These calculated values have been blurred a little, so none is exact.

Checked the approximate r²SCAN+rVV10 work of separation per unit area for cubic CaO(100) covered by orthorhombic Cu2HgSiSe4(110) and got 0.11 J m-2.
The short answer is that the approximate r²SCAN+rVV10 work of separation per unit area for hexagonal Ti2AlC(0001) covered by cubic LaRu2(111) is about 3.12 J m-2.
Applied to orthorhombic WP2(010) covered by tetragonal NbRu(101), approximate r²SCAN+rVV10 gives the work of separation per unit area as about 2.58 J m-2.
Checked the approximate r²SCAN+rVV10 work of separation per unit area for tetragonal TaO2(100) covered by orthorhombic W2C(010) and got about 3.11 J m-2.
Note that the approximate r²SCAN+rVV10 work of separation per unit area for hexagonal BaAgSb(10-10) covered by hexagonal YSi2(11-20) (remark: this method failed a lab check: work of separation) is 0.4 J m-2.
[approximate r²SCAN+rVV10] The work of separation per unit area for rhombohedral CrI3(0001) covered by cubic Ag(111) (remark: this method failed a lab check: work of separation) is about 1.19 J m-2.
